| compound | method | remark | result |
|---|---|---|---|
| Si-Mg-Al-O glass (cation ratio Si:Mg:Al = 58:26:16) | ML-r²SCAN | a learned potential made the glass | estimated band gap Eg including band-tail states 4.39 eV |
| Mg-Si-La-O glass (cation ratio Mg:Si:La = 42:37:21) | ML-HSE | a learned potential made the glass | estimated band gap Eg including band-tail states 5.49 eV |
| (Ti0.5Si0.5)O2 glass | ML-r²SCAN | a learned potential made the glass | estimated band gap Eg including band-tail states 3.15 eV |
| germanium-tellurium-sulfur glass (31 at.% Ge, 45 at.% Te and 24 at.% S) | ML-r2SCAN+D3 | a learned potential made the glass | estimated electronic gap not counting tail states 1.15 eV |
| Mg-Si-Ti-Ta-O glass (cation ratio Mg:Si:Ti:Ta = 45:40:9:6) | ML-r²SCAN | a learned potential made the glass | estimated band gap Eg including band-tail states 3.39 eV |
| germanium-silicon-arsenic-selenium-sulfur glass (19 at.% Ge, 13 at.% Si, 22 at.% As, 30 at.% Se and 16 at.% S) | ML-r2SCAN+D3 | a learned potential made the glass | estimated electronic gap not counting tail states 1.69 eV |
| silicon-antimony-tellurium glass (18 at.% Si, 3 at.% Sb and 79 at.% Te) | ML-r2SCAN+D3 | a learned potential made the glass | estimated electronic gap not counting tail states 1.10 eV |
| silicon-arsenic-selenium glass (17 at.% Si, 18 at.% As and 65 at.% Se) | ML-r2SCAN+D3 | a learned potential made the glass | estimated electronic gap not counting tail states 2.02 eV |